{"compound": "Cr2Ti4O11", "space_group": "P-1", "method": "ML-r2SCAN+U shifted to the HSE06 gap", "n(0)": 2.35}
{"compound": "Rb8Ag3As3H5", "space_group": "P1", "method": "ML-r2SCAN+rVV10 shifted to the HSE06 gap", "n(0)": 2.22}